Rough figures, taken from calculations and perturbed at random

Crystal, Space group, System, Theory, Remark, Result
wurtzite ZnO, -, Sc_Zn + V_Zn complex carrying total charge -1, approximate r2SCAN, -, energy barrier for diffusion (excluding formation) (within the (0 0 1) plane) 1.43 eV
β-Ga2O3, -, substitutional Li on the Ga site adjacent to substitutional Si on the Ga site, approximate HSE06, -, "binding energy, neutral complex from neutral partners 3.95 eV"
monoclinic ZrO2, P21/c, 1NN complex of substitutional Ge on the Zr site with the La_Zr substitutional defect, approximate HSE06, the host may rearrange around Ge_Zr–La_Zr(+1), transition level above valence band (+2/+1) 0.64 eV
alpha-Al2O3, R-3c, Al monovacancy next to one Ga atom in place of a host Al atom, approximate HSE06, Ga_Al–v_Al(+1) can rearrange into a lower defect; Ga_Al–v_Al can rearrange into a lower defect; the host may rearrange around v_Al(+1); v_Al can rearrange into a lower defect, "complex binding energy, Ga_Al(0) + v_Al(+1) → Ga_Al–v_Al(+1) -0.22 eV"